Machine-learning estimates, not calculations

formula & case & theory & energy lowering upon pairing, Y_B(+1) + v_N(+1) → Y_B–v_N(+2) [eV] \\
\hline
hexagonal BN & single N vacancy next to Y occupying one B site & ML-HSE06 & 2.65 \\